compound; space group; system; method; remark; ionization potential [eV]
Pb2NpO5; P21/c; (100) surface, from the bulk band edges; ML-r2SCAN+U; -; 5.22
(110) CuSn2O5 surface; Cmcm; from the bulk band edges; ML-HSE; -; 7.18
(21-34) DyBr3 surface; R-3; from the bulk band edges; ML-HSE; 4f levels left out; 8.23
LaRe3O12; P63/m; (0001) surface, from the bulk band edges; ML-r²SCAN; -; 9.06
(11-23) Y6RhO12 surface; R-3m; from the bulk band edges; ML-r²SCAN; -; 6.07
(100) Ba5P4O15 surface; Pmn21; from the bulk band edges; ML-HSE; -; 6.42
(010) (NO2)AlF4 surface; P21/c; from the bulk band edges; ML-r2SCAN+rVV10; -; 9.78
(10-11) BaCa2Te3 surface; P-3m1; from the bulk band edges; ML-HSE; -; 4.64
(110) Ba2SrIn2P4 surface; P1; from the bulk band edges; ML-HSE; -; 3.76
(111) Pb2OBrF surface; Cmme; from the bulk band edges; ML-r²SCAN; -; 6.03
(211) NaCeTe2 surface; Fd-3m; from the bulk band edges; ML-r2SCAN+rVV10; -; 4.49
(010) LiCaBS3 surface; Pnma; from the bulk band edges; ML-HSE; -; 6.24
ZnWSiN4; R-3; (01-12) surface, from the bulk band edges; ML-HSE; -; 6.51
(0001) Ra3(AsO4)2 surface; P-3m1; from the bulk band edges; ML-HSE; -; 5.62
(10-14) Gd15BiO24 surface; R3; from the bulk band edges; ML-r²SCAN; -; 4.50
(100) NiS2O5 surface; Aem2; from the bulk band edges; ML-HSE; -; 7.94
(21-30) InSb surface; P63mc; from the bulk band edges; ML-r²SCAN; -; 4.63
(121) SrWO4 surface; I41/a; from the bulk band edges; ML-r²SCAN; -; 7.68
(111) Sr4InNbO8 surface; P1; from the bulk band edges; ML-HSE; -; 5.05
(100) Cd2SeTe surface; P21/m; from the bulk band edges; ML-HSE; -; 5.83
(101) Zr2SiO5 surface; Pnma; from the bulk band edges; ML-r²SCAN; -; 4.01
V2In2NiTeO11; P222; (101) surface, from the bulk band edges; ML-r²SCAN; -; 6.89
(10-11) HoOF surface; R-3m; from the bulk band edges; ML-HSE; 4f levels left out; 8.22
(001) SnHKS2 surface; P212121; from the bulk band edges; ML-r2SCAN+rVV10; -; 5.37